Surrogate-model predictions

zinc-blende InP [F-43m], (O_{P}–Ag_{In}) defect complex by ML-estimated hybrid DFT (HSE06) => Eb for (Ag_{In}-O_{P})[-] formed from Ag_{In}[2-] + O_{P}[+] (positive if bound) 1.26 eV
4H-SiC, interstitial vanadium diffusion, 2+ charge state by estimated hybrid DFT (HSE06) => migration barrier 3.15 eV
beta-Ga2O3 [C2/m], (Mg_{Ga}–Lu_{Ga}) defect complex by ML-estimated hybrid DFT (HSE06) => Eb for (Lu_{Ga}-Mg_{Ga})[-] formed from Lu_{Ga}[0] + Mg_{Ga}[-] (positive if bound) 0.04 eV
ZnS [F-43m], Ti migration by the interstitial mechanism, zinc-blende, charge +1 by estimated DFT (r2SCAN) => migration barrier 1.1 eV
HfSiO4 [I41/amd], Sr on Hf's site next to interstitial Mn by ML-estimated hybrid DFT (HSE06) (remark: shallow levels aren't counted) => (2-/3-) level relative to the valence band maximum 6.69 eV
wurtzite GaN [P6_3mc], (Te_{N}–Sr_{Ga}) defect complex by surrogate hybrid DFT (HSE06) => Eb for (Sr_{Ga}-Te_{N})[0] formed from Sr_{Ga}[-] + Te_{N}[+] (positive if bound) 0.64 eV
cuprite Cu2O, interstitial Cr diffusion, 1+ charge state by estimated hybrid DFT (HSE06) => migration barrier 0.34 eV
BN [F-43m], Si on B's site next to Sr on B's site by surrogate hybrid DFT (HSE06) (remark: shallow levels aren't counted) => (2+/+) level relative to the valence band maximum 0.44 eV
diamond cubic Si, (P_{Si}–K_{Si}) defect complex by ML-estimated hybrid DFT (HSE06) => Eb for (K_{Si}-P_{Si})[2+] formed from K_{Si}[+] + P_{Si}[+] (positive if bound) 0.71 eV
zircon-type ZrSiO4, (P_{Si}–Ca_{Zr}) defect complex by ML-estimated hybrid DFT (HSE06) (remark: shallow levels aren't counted) => (+/-) level relative to the valence band maximum 0.67 eV
monoclinic HfO2, (Re_{Hf}–In_{Hf}) defect complex by ML-estimated hybrid DFT (HSE06) (remark: shallow levels aren't counted) => (0/-) level relative to the valence band maximum 3.95 eV
zinc-blende GaAs [F-43m], Si on Ga's site next to Zr on Ga's site by ML-estimated hybrid DFT (HSE06) (remark: shallow levels aren't counted) => (2+/0) level relative to the valence band maximum 1.33 eV
tetragonal TiSrO3 [I4/mcm], (Sn_{Sr}–Mg_{Sr}) defect complex by estimated hybrid DFT (HSE06) => Eb for (Mg_{Sr}-Sn_{Sr})[2+] formed from Mg_{Sr}[0] + Sn_{Sr}[2+] (positive if bound) 0.09 eV
romarchite (SnO), (Ti_{Sn}–Ga_{Sn}) defect complex by estimated hybrid DFT (HSE06) (remark: shallow levels aren't counted) => (0/-) level's depth below the conduction band minimum 0.38 eV
B1 MgO, (Ni_{Mg}–Al_{Mg}) defect complex by surrogate hybrid DFT (HSE06) => Eb for (Al_{Mg}-Ni_{Mg})[-] formed from Al_{Mg}[+] + Ni_{Mg}[2-] (positive if bound) 0.96 eV
C [Fd-3m], (Ni_{i}–Ti_{C}) defect complex by ML-estimated hybrid DFT (HSE06) => Eb for neutral pair from neutral constituents (positive if bound) 1.03 eV
rock-salt ZrN, vacancy-assisted diffusion of substitutional vanadium on Zr sites by surrogate DFT (r2SCAN) => migration barrier 3.84 eV
2H-WSe2 [P6_3/mmc], (V_{Se}–Ge_{W}) defect complex by ML-estimated hybrid DFT (HSE06) => Eb for (Ge_{W}-V_{Se})[0] formed from Ge_{W}[0] + V_{Se}[0] (positive if bound) 0.49 eV
cubic Y2O3, (Sn_{Y}–As_{O}) defect complex by estimated hybrid DFT (HSE06) => Eb for (As_{O}-Sn_{Y})[4+] formed from As_{O}[3+] + Sn_{Y}[+] (positive if bound) 0.3 eV
m-ZrO2, (Nb_{Zr}–Lu_{Zr}) defect complex by estimated hybrid DFT (HSE06) => Eb for (Lu_{Zr}-Nb_{Zr})[2-] formed from Lu_{Zr}[-] + Nb_{Zr}[-] (positive if bound) -0.15 eV
argutite (GeO2), (Sb_{Ge}–C_{O}) defect complex by ML-estimated hybrid DFT (HSE06) => Eb for (C_{O}-Sb_{Ge})[7+] formed from C_{O}[6+] + Sb_{Ge}[+] (positive if bound) -2.15 eV
α-quartz SiO2 [P3_221], (Li_{i}–I_{O}) defect complex by ML-estimated hybrid DFT (HSE06) => Eb for neutral pair from neutral constituents (positive if bound) 2.63 eV
wurtzite AlN [P6_3mc], (S_{N}–Fe_{Al}) defect complex by estimated hybrid DFT (HSE06) (remark: shallow levels aren't counted) => (0/-) level relative to the valence band maximum 5.57 eV
sinoite (Si2N2O), (P_{Si}–Mo_{Si}) defect complex by estimated hybrid DFT (HSE06) => Eb for (Mo_{Si}-P_{Si})[+] formed from Mo_{Si}[0] + P_{Si}[+] (positive if bound) 0.36 eV
InGaZnO4 [P2/m], Al on Zn's site next to interstitial Cr, an ordered alloy by estimated hybrid DFT (HSE06) (remark: shallow levels aren't counted) => (2+/+) level relative to the valence band maximum 2.3 eV
alpha-Ge, (H_{i}–Ti_{Ge}) defect complex by ML-hybrid DFT (HSE06) (remark: shallow levels aren't counted) => (+/-) level relative to the valence band maximum 0.36 eV
zinc-blende ZnSe, vacancy-assisted diffusion of substitutional Hf on Zn sites, neutral charge state by surrogate hybrid DFT (HSE06) => migration barrier 1.68 eV
bixbyite In2O3 [Ia-3], (Ni_{i}–Ta_{In}) defect complex by ML-hybrid DFT (HSE06) (remark: shallow levels aren't counted) => (4+/3+) level relative to the valence band maximum 1.46 eV
beta-Si3N4 [P6_3/m], (Si_{N}–La_{Si}) defect complex by ML-estimated hybrid DFT (HSE06) => Eb for (La_{Si}-Si_{N})[4+] formed from La_{Si}[+] + Si_{N}[2+] + h⁺ (positive if bound) 5.24 eV
HfZrO4 [Pc], Ag on Zr's site next to Se on O's site, an ordered alloy by estimated hybrid DFT (HSE06) => Eb for (Ag_{Zr}-Se_{O})[5+] formed from Ag_{Zr}[-] + Se_{O}[6+] (positive if bound) 3.62 eV
zinc-blende GaSb, (Cu_{i}–Ta_{Ga}) defect complex by surrogate hybrid DFT (HSE06) => Eb for neutral pair from neutral constituents (positive if bound) 0.19 eV
wurtzite ZnO [P63mc], F on O's site next to N on O's site by ML-hybrid DFT (HSE06) => Eb for (F_{O}-N_{O})[4+] formed from F_{O}[+] + N_{O}[3+] (positive if bound) -1.25 eV